Calculated results with some random noise added

- 4H-SiC in P63mc, As_Si-Cl_C complex: approximate HSE06 (remark: As_Si–Cl_C(+4) may not be converged) binding energy (positive if they attract) (As_Si(+1) + Cl_C(+3) → As_Si–Cl_C(+4)) -2.1 eV
- monoclinic ZrO2 in P21/c, fluorine atom occupying an oxygen site paired with lanthanum replacing a zirconium atom: approximate HSE06 energy released by the reaction F_O(+1) + La_Zr(0) → F_O–La_Zr(+1) -0.08 eV